These calculated values have been blurred a little, so none is exact

crystal; space group; system; method; result
4H-SiC; P63mc; As at a site normally held by Si in the first coordination shell of a single H interstitial; approximate HSE06; neutral binding energy 2.39 eV
Hf0.5Zr0.5O2 in hafnia's polar orthorhombic form, with Hf and Zr in alternate (001) planes; -; complex of a La atom occupying a Hf site and a vacancy on the O site; approximate HSE06; binding energy (positive if they attract) (La_Hf(-1) + v_O(+1) → La_Hf–v_O(0)) 0.97 eV